Properties predicted by machine learning for possibly hypothetical materials (not calculations)

Q: What does ML-r2SCAN+rVV10 with HSE06 band edges give for HoAuSn(110) with a Sn(100) overlayer, fit 2 (remark: this method failed a lab check; 4f levels left out)?
A: The electron barrier is 0.08 eV.

Q: What does ML-r2SCAN+U+rVV10 give for a (111)-oriented surface of HgIn2O4 (Fd-3m)?
A: The surface energy is 1.51 J/m2.

Task: estimate the ML model of a dielectric-dependent hybrid+SOC result for the La0.5Bi0.5GaO3/SrTiO3 heterojunction on a (001) NaSbO3 substrate (remark: this method failed a lab check).
Answer: hole barrier from the first layer into the second 0.54 eV

Q: What does ML-DFT (r2SCAN) give for Ti5C2 (C2/c)?
A: The resistivity at 300 K is 96 μΩ cm.

Task: estimate the ML-DFT (r2SCAN) result for InNi6Y12 (Im-3).
Answer: formation energy -0.33 eV/atom

Q: What does ML-r2SCAN+rVV10 give for BBaS4Sc (P21/m) (remark: without LO-TO splitting)?
A: The highest zone-center phonon is 633 cm-1.

Q: What does ML-PBEsol+SOC give for Cu3S2SbTe2 (P31m)?
A: The resistivity at 300 K is 75 μΩ cm.

Task: estimate the ML-r2SCAN+rVV10 with HSE06 band edges result for Pnma Cs2S(101) on P42/mnm MgF2(110).
Answer: valence offset (film less substrate) 6.50 eV